At the ML-r2SCAN with HSE06 band edges level, HfAl3 on AlGaSb2(001) (remark: this method failed a lab check) shows a Schottky barrier to the valence band of 0.4 eV.
At the ML-r2SCAN with HSE06 band edges level, WB on GaN(0001) (remark: this method failed a lab check) shows a Schottky barrier to the valence band of 1.9 eV.